Machine-learning estimates (not calculations).

With ML-r2SCAN+rVV10 with HSE06 band edges, we obtain for the monolayer MoSSe (Se side down)/Ti₃C₂Cl₂ interface (remark: this method failed a lab check) a φ_Bn of 1.00 eV.
Calculations on the monolayer Sb₂Te₃/WSi₂ (110) interface with ML-r2SCAN+rVV10 with HSE06 band edges (remark: this method failed a lab check) yield a φ_Bn of -0.22 eV.
Calculations on monolayer ZrS2 on Tl(0001) with ML-r2SCAN+rVV10 with HSE06 band edges (remark: this method failed a lab check) yield a φ_Bn of 0.28 eV.
Calculations on the monolayer MoSSe (Se side down)/Fe (110) interface with ML-r2SCAN+rVV10 with HSE06 band edges (remark: this method failed a lab check) yield a φ_Bn of 0.91 eV.
Calculations on the monolayer PdSe₂/Td-WTe₂ interface with ML-r2SCAN+rVV10 with HSE06 band edges (remark: this method failed a lab check) yield a φ_Bn of 1.09 eV.
With ML-r2SCAN+rVV10 with HSE06 band edges, we obtain for the monolayer PbI₂/CuZn (110) interface (remark: this method failed a lab check) a φ_Bn of 0.25 eV.
With ML-r2SCAN+rVV10 with HSE06 band edges, we obtain for the monolayer Bi₂Se₃/Al (110) interface (remark: this method failed a lab check) a φ_Bn of -0.85 eV.
Calculations on the monolayer HfSe₂/HfSiS interface with ML-r2SCAN+rVV10 with HSE06 band edges (remark: this method failed a lab check) yield a φ_Bn of 0.25 eV.
With ML-r2SCAN+rVV10 with HSE06 band edges, we obtain for the monolayer ZrSe₂/Cu₃Au (111) interface (remark: this method failed a lab check) a φ_Bn of 0.23 eV.
Calculations on monolayer BiOCl on Mg(0001) with ML-r2SCAN+rVV10 with HSE06 band edges (remark: this method failed a lab check) yield a φ_Bn of -0.46 eV.
With ML-r2SCAN+rVV10 with HSE06 band edges, we obtain for the monolayer SnS₂/Ru (0001) interface (remark: this method failed a lab check) a φ_Bn of 0.81 eV.
With ML-r2SCAN+rVV10 with HSE06 band edges, we obtain for the monolayer MoSSe (Se side down)/NbS₂ interface (remark: this method failed a lab check) a φ_Bn of 1.84 eV.
Calculations on monolayer HfSe2 on Ta(110) with ML-r2SCAN+rVV10 with HSE06 band edges (remark: this method failed a lab check) yield a φ_Bn of 0.30 eV.
With ML-r2SCAN+rVV10 with HSE06 band edges, we obtain for monolayer PtTe2 on Cu3Au(111) (remark: this method failed a lab check) a φ_Bn of 0.79 eV.
With ML-r2SCAN+rVV10 with HSE06 band edges, we obtain for the monolayer phosphorene/Fe (110) interface (remark: this method failed a lab check) a φ_Bn of 0.60 eV.
With ML-r2SCAN+rVV10 with HSE06 band edges, we obtain for monolayer SnO on Au(100) (remark: this method failed a lab check) a φ_Bn of 1.57 eV.
With ML-r2SCAN+rVV10 with HSE06 band edges, we obtain for the monolayer MoTe₂/Ti₂CCl₂ interface (remark: this method failed a lab check) a φ_Bn of 0.96 eV.
With ML-r2SCAN+rVV10 with HSE06 band edges, we obtain for the monolayer Bi₂Se₃/Y (0001) interface (remark: this method failed a lab check) a φ_Bn of -0.60 eV.
Calculations on monolayer α-In2Se3 (octahedral In down) on Mo(110) with ML-r2SCAN+rVV10 with HSE06 band edges (remark: this method failed a lab check) yield a φ_Bn of 0.19 eV.
With ML-r2SCAN+rVV10 with HSE06 band edges, we obtain for the monolayer arsenene/Ti (0001) interface (remark: this method failed a lab check) a φ_Bn of 1.14 eV.
With ML-r2SCAN+rVV10 with HSE06 band edges, we obtain for monolayer GaSe on 1T-TaS2 (remark: this method failed a lab check) a φ_Bn of 1.79 eV.
Calculations on the monolayer HfSe₂/Ni (110) interface with ML-r2SCAN+rVV10 with HSE06 band edges (remark: this method failed a lab check) yield a φ_Bn of 0.27 eV.
Calculations on the monolayer phosphorene/HfSiS interface with ML-r2SCAN+rVV10 with HSE06 band edges (remark: this method failed a lab check) yield a φ_Bn of 0.79 eV.
Calculations on the monolayer GeSe/NiSi₂ (111) interface with ML-r2SCAN+rVV10 with HSE06 band edges (remark: this method failed a lab check) yield a φ_Bn of 1.02 eV.